Estimated by a model fitted to DFT

With ML-r2SCAN+rVV10, we obtain for ThS2(100) (Pnma) with an Ac(100) (Fm-3m) overlayer (remark: this method failed a lab check: work of separation) a work per unit area to separate the interface into two free surfaces of 1.8 J m-2.
Calculations on NbGa3(001) (I4/mmm) with a TbTe(100) (Fm-3m) overlayer with ML-r2SCAN+rVV10 yield a work per unit area to separate the interface into two free surfaces of 1.5 J m-2.
With ML-r2SCAN+rVV10, we obtain for ZnWO4(010) (P2/c) with a LaBi(100) (Fm-3m) overlayer (remark: this method failed a lab check: work of separation) a work per unit area to separate the interface into two free surfaces of 1.3 J m-2.
With ML-r2SCAN+rVV10, we obtain for HoS(100) (Fm-3m) with a TbAs(100) (Fm-3m) overlayer a work per unit area to separate the interface into two free surfaces of 1 J m-2.